None of the values below was calculated or measured; each is a machine-learned estimate of what the named method would yield. Some random noise has been added.

System: the first-neighbour pair formed by an added W atom on top of the layer and the Ti-on-W substitution in single-layer WS2; functional: ML-HSE06; pair dissociation energy (energy needed to split the neutral pair into isolated neutral defects): about 2.05 eV.
The ML-HSE06 data give the binding energy (energy released when two neutral defects form a neutral pair) for an extra Sc atom on the monolayer and one vanadium atom adsorbed on the sheet in adjacent positions in the single-layer MoS2 lattice as 1.08 eV.
We report the ML-r2SCAN relaxed work of adhesion for the Ru(0001)/YF3(001) interface with Si at a coverage of 0.21 ML (remark: not checked against measurements) as 0.4 J/m2.
For Nb2O5(111) covered first with 1.4e15 N atoms per square centimetre and then with W(110) (remark: this method failed a lab check: a work of adhesion's change between two substrates), the interfacial work of separation expected from ML-r2SCAN+rVV10 is about 0.24 J/m2.
For N occupying one Si site at the interface of Si(001) with an overlayer of NiZn (remark: an idealized interface), the bulk-to-interface segregation energy expected from ML-r2SCAN is -1.2 eV.
In the case of substitutional Sc on the Ge site next to substitutional Zn on the Ge site (ScGe–ZnGe) in zincblende Si₀.₅Ge₀.₅ (alloy with ordered site occupancy), the complex binding energy for neutral pair from neutral constituents (isolated defects minus complex) from ML-HSE06 is about 1.0 eV.
Our ML-HSE06 estimate of the binding energy (positive if they attract) (between neutral defects) for an Al interstitial defect neighboring a Ti interstitial defect in 3C-GaP is 0.4 eV.
For Ga(010) in contact with ThO2(110) across an interface containing B at 1 monolayer coverage (remark: this method failed a lab check: a work of adhesion's change between two substrates), the relaxed work of adhesion at the ML-r2SCAN+rVV10 level of theory is 1.3 J/m2.
ML-HSE06 predicts the binding energy (positive if they attract) (between neutral defects) for a complex of Re at the B position and Hf at the B position in h-BN (P63/mmc, hexagonal) to be 1.3 eV.
Question: For interstitial Au next to interstitial Cl in alpha-SnO (P4/nmm), what is the binding energy (positive if they attract) (between neutral defects) in ML-HSE06? Answer: 0.6 eV.
In ML-r2SCAN, the minimum segregation energy (interface minus semiconductor interior, at the most favourable site) associated with an interstitial Mn atom at the interface between ErSi and SiGe(001) (remark: an idealized interface) is -2.3 eV.
This section concerns interstitial Cr where Ba0.8La0.2O1.1 meets Si(001) (remark: an idealized interface; a learned potential made the glass), whose segregation energy (energy change on moving the dopant from inside the semiconductor to its most stable interface site) in ML-r2SCAN is -0.5 eV.
The short answer is that the ML-r2SCAN+rVV10 relaxed film-substrate work of separation for an overlayer of TiN(001) on Si2N2O(110) with N impurities at 1.3e15 cm⁻² at the buried interface (remark: this method failed its lab check) is 0.45 J/m2.
Evaluating the association energy (positive means attraction) for neutral pair from neutral constituents for H on P's site next to interstitial W in zinc-blende GaP (F-43m) with ML-HSE06 gives 3.2 eV.
The ML-r2SCAN prediction for the relaxed work of separation (impurity left on the energetically preferred surface) of TiN(001) deposited over F at an areal density of 7.1 nm^-2 on polar orthorhombic hafnia-structured HfO2(100) (remark: not checked against measurements) is about 1.0 J/m2.
Applied to the oxygen–copper complex (O_i–Cu_Ga) in beta-gallium sesquioxide (C2/m, #12), ML-HSE06 gives the binding energy of the complex (neutral defects, positive means attraction) as 0.6 eV.
In the ML-r2SCAN description of the YZn3/Si(110) heterointerface hosting interstitial Cu (remark: an idealized interface), the segregation energy (final minus initial energy as the dopant leaves the semiconductor interior for the best interface site) is -1.1 eV.
